Q: What does ML-r2SCAN give for Ca<sub>4</sub>Ga<sub>7</sub>CrO<sub>16</sub> (Pm, no. 6)?
A: The elastic shear modulus is 84 GPa.

Q: What does ML-r2SCAN+U give for MoOF (Cmmm, no. 65)?
A: The elastic shear modulus is 53 GPa.

Task: estimate the ML-r2SCAN result for Sr<sub>2</sub>As<sub>2</sub>O<sub>7</sub> (Cmm2, no. 35).
Answer: elastic shear modulus 35.9 GPa

Q: What does ML-r2SCAN+rVV10 give for HgCaSe<sub>2</sub> (Cm, no. 8)?
A: The elastic shear modulus is 11.7 GPa.

Task: estimate the ML-r2SCAN result for LiZrCo4 (F-43m).
Answer: elastic shear modulus 39.1 GPa

Task: estimate the ML-r2SCAN+U result for ZrTiMo<sub>2</sub>O<sub>8</sub> (P2<sub>1</sub>2<sub>1</sub>2, no. 18).
Answer: elastic shear modulus 97 GPa

Task: estimate the ML-r2SCAN+rVV10 result for In<sub>3</sub>As<sub>5</sub>F<sub>12</sub> (Cc, no. 9).
Answer: elastic shear modulus 11.1 GPa

Task: estimate the ML-r2SCAN result for Li<sub>6</sub>MgHf<sub>2</sub>Zr<sub>2</sub>N<sub>8</sub> (R-3m, no. 166).
Answer: elastic shear modulus 128 GPa

Task: estimate the ML-r2SCAN result for Hf<sub>6</sub>CoAl (Amm2, no. 38).
Answer: elastic shear modulus 51 GPa

Task: estimate the ML-r2SCAN result for SrCu7Sb7Pd28Au6 (C2/m).
Answer: elastic shear modulus 37.1 GPa

Q: What does ML-r2SCAN+rVV10 give for Al<sub>3</sub>S<sub>2</sub>Te<sub>4</sub> (P-4c2, no. 116)?
A: The elastic shear modulus is 13.0 GPa.

Task: estimate the ML-r2SCAN result for Mn<sub>2</sub>Zn<sub>3</sub>Sb<sub>4</sub> (P2<sub>1</sub>, no. 4).
Answer: elastic shear modulus 25.9 GPa